Rough figures, taken from calculations and perturbed at random.

[approximate DFT (r2SCAN)] The activation energy for diffusion for vacancy-mediated zinc diffusion on the silver sublattice in elemental silver is 1.1 eV.
Applied to Zn migration by the vacancy mechanism in Ru (P63/mmc, hcp, on Ru's site, paired with a vacancy of Ru), approximate DFT (r2SCAN) gives the activation energy for diffusion as 4.73 eV.
Note that the approximate DFT (r2SCAN) activation energy for diffusion for Pt migration by the vacancy mechanism in Nb (Im-3m, bcc, on Nb's site, paired with a vacancy of Nb) is about 4.1 eV.
With the approximate DFT (r2SCAN) functional, the activation energy for diffusion for vacancy-mediated vanadium diffusion on the titanium sublattice in titanium (P6<sub>3</sub>/mmc, hcp) (remark: The search reached its limit of time before it had tried every likely hop, so a lower path is likelier than usual) works out to about 2.79 eV.
Question: For vacancy-mediated manganese diffusion on the tungsten sublattice in tungsten, what is the activation energy for diffusion in approximate DFT (r2SCAN)? Answer: about 6.03 eV.
As for Ni migration by the vacancy mechanism in Ti (P63/mmc, hcp, on Ti's site, paired with a vacancy of Ti), the activation energy for diffusion with approximate DFT (r2SCAN) comes out at 2.99 eV.
Turning to Ag migration by the vacancy mechanism in Pt (Fm-3m, fcc, on Pt's site, paired with a vacancy of Pt), the approximate DFT (r2SCAN) activation energy for diffusion amounts to 2.1 eV.
Result for vacancy-mediated silver diffusion on the platinum sublattice in platinum, approximate DFT (r2SCAN) level, activation energy for diffusion: 2.3 eV.
Entry for vacancy-mediated tungsten diffusion on the rhodium sublattice in rhodium metal: approximate DFT (r2SCAN) activation energy for diffusion = 4.18 eV.
Approximate DFT (r2SCAN) | vacancy-mediated titanium diffusion on the molybdenum sublattice in molybdenum | activation energy for diffusion | about 4.7 eV
For Re migration by the vacancy mechanism in Ta (Im-3m, bcc, on Ta's site, paired with a vacancy of Ta), approximate DFT (r2SCAN) gives the activation energy for diffusion as 4.9 eV.
Question: For vacancy-mediated niobium diffusion on the silver sublattice in elemental silver, what is the activation energy for diffusion in approximate DFT (r2SCAN)? Answer: 1.43 eV.
In approximate DFT (r2SCAN), the activation energy for diffusion associated with vacancy-mediated aluminum diffusion on the copper sublattice in copper is about 1.5 eV.
Density functional theory with approximate DFT (r2SCAN) puts the activation energy for diffusion for vacancy-mediated aluminum diffusion on the nickel sublattice in nickel at 3.0 eV.
If approximate DFT (r2SCAN) is used for vacancy-mediated magnesium diffusion on the molybdenum sublattice in molybdenum, the resulting activation energy for diffusion is 4.59 eV.
[approximate DFT (r2SCAN)] The activation energy for diffusion for vacancy-mediated vanadium diffusion on the rhodium sublattice in rhodium metal is 3.08 eV.
